ML-DFT-r2SCAN predicts that tetragonal Ca2SeTe (No. 123) (T = 300 K) has an isotopically pure lattice thermal conductivity of 8.9 W/(m K). ML-r2SCAN+rVV10 gives triclinic Cs2TlGaSb2 (No. 2) (temperature: 300) a mean lattice thermal conductivity with one isotope of each element at 300 K by the Boltzmann equation in r2SCAN of 0.39 W/(m K).